Estimated by a model fitted to DFT

crystal; functional; remark; work of separation [J/m²]
cubic K2PdCl6(111) on an InSe(0001) (P63/mmc) substrate; surrogate r2SCAN+rVV10; -; 0.23
trigonal Er2O2Se(0001) on a SiO2(101) (P41212) substrate; surrogate r2SCAN+rVV10; -; 2.32
Au(001)–orthorhombic perovskite-structured CaTiO3(100) interface; surrogate r2SCAN+rVV10; this method failed a lab check: a work of adhesion's change between two substrates; 0.77
K(110)–rock salt-structured LiF(110) interface; surrogate r2SCAN+rVV10; this method failed a lab check: a work of adhesion's change between two substrates; 0.32